However they are worded, all statements below give machine-learned estimates of the named method's results, not calculations or measurements. Some random noise has been added.

When the TiN (rock salt)/Ge(110) heterointerface hosting an extra Mn atom between lattice sites (remark: an idealized interface) is treated with ML-predicted r2SCAN, the solute segregation energy (energy with the dopant at its preferred interface site less that with it in the semiconductor) is -3.5 eV.
Estimated total vacancy-dopant binding energy for a dopant-vacancy complex of composition Se2Mg2V in Si (remark: all defects neutral) (ML-predicted HSE06): about 8.3 eV.
When the Ni interstitial trapped by a vacancy whose nearest neighbours include two Bi in Ge (Fd-3m) (remark: all defects neutral) is treated with ML-predicted HSE06, the incremental interstitial binding energy is about 2.2 eV.
Entry for a single Sb2V defect in silicon with one Sc atom in an interstitial position attached: ML-predicted HSE06 incremental binding energy (separate cluster and interstitial minus the combined complex, all neutral) = 2.7 eV.
Next is Sn(100) on fluorite-type CeO2(111) with a sheet density of 1.1e15 C atoms per cm² where the two meet (remark: not checked against measurements), where ML-predicted r2SCAN puts the relaxed separation work (lower of the values for leaving the impurity on the film or on the substrate) at 0.53 J/m2.
The defect-pair binding energy for Si on the Ti sublattice in the first coordination shell of a single C interstitial in tetragonal SrTiO3 (remark: all defects neutral), according to ML-predicted HSE06, is about 2.1 eV.
Entry for the Pd_i defect placed at the IrO2-on-Si(110) interface (remark: an idealized interface): ML-predicted r2SCAN dopant segregation energy (positive if the dopant prefers the semiconductor interior to every interface site) = -1.02 eV.
The ML-predicted HSE06 prediction for the pair binding strength (energy by which the neutral pair lies below its separate neutral constituents) of a complex of a single Ba atom replacing In and Na substituting for In at nearest-neighbour separation in InGaAs2 is 1.0 eV.
